Learned estimates of DFT results for materials that may not exist (not simulated directly)

bismuth selenide (BiSe2) in C2/m, fluorine dopant on a selenium site | ML-DD-RSH-CAM (remark: further charges may be stable) | transition level above valence band (+1/0) 1.1 eV
Mn76P24 glass (at.%) | ML-DFT-r2SCAN (remark: a learned potential made the glass; the modulus is about 15% above a fully relaxed glass's) | Young's modulus 115 GPa